ML-r2SCAN predicts that In2HfO5 in Pnnm has a shear modulus of 51 GPa.
ML-r2SCAN+U predicts that Na3ScO3 in Cc has a K_0 of 56 GPa.
ML-r2SCAN+rVV10 predicts that amorphous As37S27Se36 (remark: a learned potential made the glass) has a volumetric mass density of 3.8 g/cm3.
ML-r2SCAN+rVV10 gives Rb2Li2PaTe4 in C2/m an electron band mass of 8 m_0.
ML-r2SCAN+rVV10 gives LiLa(CN2)2 in P2_1/m a m_h* of 1.4 m_0.
ML-HSE06 gives K2C2O4 in P2_1/c an estimated bandgap of 5.6 eV.
ML-r2SCAN gives the (221) surface of Mg3Ta2O8 in C2221 a specific surface energy of 1.2 J m⁻².
ML-r2SCAN gives AlPt2Se3O3 in P-4m2 a formation energy from the elements of -1.1 eV atom⁻¹.
ML-r2SCAN gives amorphous Si0.95Ta0.05O1.523N0.334 (remark: a learned potential made the glass) a ΔE_f of -2.5 eV atom⁻¹.
ML-r2SCAN gives a neutral missing Fe atom in Fe4Ni5Al10 in R-3m (iron-rich environment) a ΔE_f of 0.1 eV.
ML-r2SCAN with HSE06 band edges gives HfRh deposited on ZnO(10-10) (remark: this method failed a lab check) an n-type Schottky barrier height of -0.3 eV.
ML-r2SCAN gives Zn3In2NiAg12 in P-42m a ħω_p of 6.5 eV.
ML-r2SCAN predicts that the (100) MnSn surface in Pnma has a work function Φ of 4.4 eV.
ML-r2SCAN+rVV10 predicts that the (11-22) VIr3 surface in P6_3/mmc has a work function Φ of 5.0 eV.
ML-HSE06 predicts that Be incorporated on the Mg sublattice in MgZn2Te3 in Cc (remark: further charges may be stable) has a (0/−) CTL above the VBM of 2.6 eV.
ML-r2SCAN on a learned potential's paths gives interstitial Ag diffusion in Ag3GaSnO5 in P-1 (ion charge: 2, path: the easiest) an activation energy for migration of 0.1 eV.
ML-r2SCAN gives the (100) Cs3Pt2 surface in Pnma a work function Φ of 1.7 eV.
ML-HSE06 predicts that SrSmAlO4 in Cmcm (remark: 4f levels left out) has an estimated bandgap of 4.8 eV.
ML-r2SCAN gives Y10Al3GaF42 in P1 an electron band mass of 1.0 m_0.
ML-HSE06 gives Pb incorporated on the Bi sublattice in Bi2Te3 in R-3m (remark: further charges may be stable) a (0/−) CTL above the VBM of 0.0 eV.
ML-r2SCAN+rVV10 with HSE06 band edges predicts that a film of tetragonal AgAlS2(110) on trigonal Ba3MgNb2O9(11-20) has a VBO (AgAlS2 − Ba3MgNb2O9) of 2.0 eV.
ML-HSE06 gives BaSrCaH2S2 in I4mm an ε_inf of 4.2.
ML-r2SCAN predicts that Y3Mg3CuGe2 in P-62m has a K_0 of 72 GPa.
ML-r2SCAN+rVV10 with HSE06 band edges predicts that a tetragonal Ti5Te4(100) contact to orthorhombic Ag2SO4(111) (remark: this method failed a lab check) has an n-type Schottky barrier height of 0.9 eV.